# Output of a DFT surrogate for real and hypothetical materials

[ML-r2SCAN+rVV10] amorphous C95H5 at 3.152 g/cm³ (remark: a learned potential made the glass): Young's modulus = 710 GPa
[ML-r2SCAN with HSE06's shift] amorphous TiO2-doped Al2O3 (16.5 mol% TiO2) (remark: a learned potential made the glass; this method failed a lab check): predicted Tauc gap = 4.31 eV
[ML-r²SCAN] (0001) NiSiV3 surface in R3m: surface energy = 2.33 J/m²
[ML-r²SCAN] B4La2O9 in P-1, at a temperature of 300 K: isotopically pure lattice thermal conductivity = 6.0 W/(m K)